# Neural-network predictions for known or invented materials (not simulated directly)

1. AlCuTeS (space group I2₁2₁2₁), Br on the S site: ML-r2SCAN with HSE06 band edges (remark: further charges may be stable) charge-state transition level (0/-) referenced to the VBM 1.70 eV
2. YF₃ (space group P6₃22): ML-r2SCAN+U rigidity modulus 47.8 GPa
3. SrFe4Ni3Ru (space group P4/mmm): ML-r²SCAN unscreened plasma frequency 3.56 eV
4. Na7YCu5O10 (space group Pnma): ML-r2SCAN+U+rVV10 bulk modulus 86 GPa
5. ZnSnAsP (space group I212121), (012) surface: ML-r²SCAN surface energy γ 0.79 J/m^2
6. CoSi(110)/BP(110): ML-r2SCAN+rVV10 with HSE06 band edges (remark: this method failed a lab check) Ec − EF at the interface 1.27 eV
7. MnCo10Cu2Sn8 (space group Cm), (201) surface: ML-r²SCAN workfunction 4.47 eV
8. CsKAl2Ge2 (space group P4mm), (001) surface: ML-r²SCAN surface energy γ 0.08 J/m^2
9. P63mc GaN(11-20) on R-3m Sb2Te2Se(0001): ML-r2SCAN+rVV10 with HSE06 band edges valence band discontinuity ΔEv (positive if higher in the film) -1.17 eV
10. CuIr₆Sc (space group Fm3̄m): ML-r²SCAN predicted band gap 0.00 eV
11. YB₄(110)/Si₂N₂O(010): ML-r2SCAN+rVV10 with HSE06 band edges (remark: this method failed a lab check) Ec − EF at the interface 3.59 eV
12. monolayer GeS in contact with Ni(111): ML-r2SCAN+rVV10 with HSE06 band edges (remark: this method failed a lab check) Ec − EF at the interface 0.93 eV